Calculated results with some random noise added

## beta-Ga2O3, chlorine–magnesium complex (Cl_O–Mg_Ga)
approximate HSE results
complex binding energy (neutral defects, positive = bound): 3.87 eV

## rhombohedral LaAlO3 (R-3c), Si on Al's site next to Sr on La's site
approximate HSE results
complex binding energy (Si_Al^• + Sr_La′ ⇌ (Si_Al–Sr_La)^×, positive = bound): 0.58 eV

## β-Si3N4 (P63/m), magnesium–titanium complex (Mg_Si–Ti_Si)
approximate HSE results
remark: some electrons of Mg_Si–Ti_Si(-3) may be the host's own
complex binding energy (Mg_Si′′ + Ti_Si′ ⇌ (Mg_Si–Ti_Si)′′′, positive = bound): -0.86 eV

## sinoite (Si2N2O), oxygen divacancy (v_O–v_O)
approximate HSE results
complex binding energy (v_O^× + v_O^•• ⇌ (v_O–v_O)^••, positive = bound): -0.04 eV

## CuAu-I ordered In0.5Ga0.5As (P-4m2), tellurium–vacancy complex (Te_As–v_As), alloy with ordered site occupancy
approximate HSE results
complex binding energy (neutral defects, positive = bound): 0.08 eV

## wurtzite GaN (P63mc), As on N's site next to a vacancy of N
approximate HSE results
complex binding energy (neutral defects, positive = bound): 1.16 eV

## m-HfO2, lanthanum–strontium complex (La_Hf–Sr_Hf)
approximate HSE results
remark: the host may rearrange around La_Hf–Sr_Hf(0); the host may rearrange around Sr_Hf(0)
complex binding energy (neutral defects, positive = bound): 0.87 eV

## diamond-cubic Ge (Fd-3m), sulfur–hydrogen complex (S_Ge–H_i)
approximate HSE results
complex binding energy (EF at the CBM, positive = bound): 1.25 eV